Estimated by a model fitted to DFT

ML-estimated r2SCAN+rVV10 gives rhombohedral Al2O3(0001) on top of Y6WO12(10-11) a work of interfacial separation of 2.3 J/m2.